Surrogate-model predictions

Calculations on cubic TiN(100) deposited on cubic Ir(110) with ML-estimated r²SCAN+rVV10 yield a work of separation of 3.1 J/m².
Calculations on Fd-3m Bi2Ir2O7(111) on P-62m CaAgP(10-10) with ML-estimated r²SCAN+rVV10 (remark: this method failed a lab check: work of separation) yield a work of separation of 2 J/m².
With ML-estimated r²SCAN+rVV10, we obtain for monoclinic Pt3Si(110) deposited on tetragonal TiH2(101) a work of separation of 3.1 J/m².
With ML-estimated r²SCAN+rVV10, we obtain for hexagonal NbB2(10-11) deposited on hexagonal V2AlC(0001) a work of separation of 4.6 J/m².
Calculations on fcc Al(111) deposited on bcc Cr(110) with ML-estimated r²SCAN+rVV10 yield a work of separation of 3.8 J/m².
With ML-estimated r²SCAN+rVV10, we obtain for cubic ScPd3(111) deposited on trigonal GeO2(10-10) (remark: this method failed a lab check: work of separation) a work of separation of 3.1 J/m².
Calculations on Ce(111) on TiSi2(111) (C49 structure) with ML-estimated r²SCAN+rVV10 (remark: this method has passed no lab check, and failed one on pairs that react) yield a work of separation of 2.9 J/m².
Calculations on P213 RuSi(110) on P213 ZrOS(110) with ML-estimated r²SCAN+rVV10 yield a work of separation of 1.4 J/m².
With ML-estimated r²SCAN+rVV10, we obtain for cubic BAs(111)A deposited on rhombohedral NaTmS2(0001) a work of separation of 0.4 J/m².
Calculations on hexagonal Hf5Ge3(0001) deposited on cubic CdS(111)B with ML-estimated r²SCAN+rVV10 (remark: this method failed a lab check: work of separation) yield a work of separation of 2.7 J/m².
With ML-estimated r²SCAN+rVV10, we obtain for TiSi2(111) (Fddd) deposited on hexagonal Re(0001) a work of separation of 4.1 J/m².
Calculations on MAX-phase Ti2GaN(10-10) deposited on tetragonal CuInSe2(101) with ML-estimated r²SCAN+rVV10 (remark: this method failed a lab check: work of separation) yield a work of separation of 1.2 J/m².
Calculations on orthorhombic Ta5B6(010) deposited on hexagonal Tc(0001) with ML-estimated r²SCAN+rVV10 yield a work of separation of 5.9 J/m².
With ML-estimated r²SCAN+rVV10, we obtain for Pm-3m TiRu(100) on I4/mmm Ca4As2O(001) (remark: this method failed a lab check: work of separation) a work of separation of 2 J/m².
Calculations on hexagonal WC(10-11) deposited on cubic ScS(100) with ML-estimated r²SCAN+rVV10 yield a work of separation of 2.8 J/m².
With ML-estimated r²SCAN+rVV10, we obtain for Fd-3m LuIr2(111) on Pnma YAlO3(110) (remark: this method failed a lab check: work of separation) a work of separation of 2.3 J/m².
Calculations on α-V2C(010) deposited on SiO2(101) (I-42d) with ML-estimated r²SCAN+rVV10 (remark: this method failed a lab check: work of separation) yield a work of separation of 3 J/m².
Calculations on cubic AgBr(100) deposited on perovskite KMgH3(100) with ML-estimated r²SCAN+rVV10 yield a work of separation of 0.6 J/m².
Calculations on cubic RuAl(100) deposited on cubic NbRuSb(110) with ML-estimated r²SCAN+rVV10 (remark: this method failed a lab check: work of separation) yield a work of separation of 4.4 J/m².
With ML-estimated r²SCAN+rVV10, we obtain for half-Heusler LiZnP(110) deposited on hexagonal TlInS2(10-12) a work of separation of 0.8 J/m².
With ML-estimated r²SCAN+rVV10, we obtain for P42/mnm MnO2(100) on Pm-3m RbCaF3(100) a work of separation of 0.8 J/m².
With ML-estimated r²SCAN+rVV10, we obtain for rock-salt KH(100) deposited on chalcopyrite CaGeN2(001) a work of separation of 1.1 J/m².
Calculations on rhombohedral Bi4Se3(0001) deposited on tetragonal Cu2HgGeS4(110) with ML-estimated r²SCAN+rVV10 (remark: this method failed a lab check: work of separation) yield a work of separation of 0.4 J/m².
Calculations on orthorhombic SrNbO3(010) deposited on α-Pt2Si(100) with ML-estimated r²SCAN+rVV10 yield a work of separation of 2.4 J/m².